Crystal & Space group & Case & Method & Remark & E_f(q = 0, E_F = E_VBM) [eV] \\
\hline
BeZnTe2 & Cm, No. 8 & missing beryllium atom, growth conditions most conducive to defect formation & ML-r2SCAN+rVV10 with HSE06 band edges & further charges may be stable & 1.7 \\
Nb3Sb2Te5 & I-43m, No. 217 & fluorine at the tellurium position, growth conditions most conducive to defect formation & ML-r2SCAN with HSE06 band edges & further charges may be stable & 2.6 \\
Cu2FeGeTe3S & Cm & S vacancy, in the growth that favours it most & ML-r2SCAN+rVV10 with HSE06 band edges & further charges may be stable & 1.5 \\
Y3AgGeS7 & P63 & Sr on Ag's site, in the growth that favours it most & ML-r2SCAN with HSE06 band edges & further charges may be stable & 3.2 \\
Ag2CdSiSe4 & Pmn21 & Cd vacancy, in the growth that favours it most & ML-r2SCAN+rVV10 with HSE06 band edges & further charges may be stable & 1.5 \\
TlYTe2 & R-3m & N on Te's site, in the growth that favours it most & ML-r2SCAN+rVV10 with HSE06 band edges & further charges may be stable & 1.4 \\
CdInSbS & R3m, No. 160 & terbium at the cadmium position, growth conditions most conducive to defect formation & ML-r2SCAN+rVV10 with HSE06 band edges & further charges may be stable & 1.6 \\
MnIn3O8 & P-1, No. 2 & samarium at the manganese position, growth conditions most conducive to defect formation & ML-r2SCAN with HSE06 band edges & further charges may be stable & 3.6 \\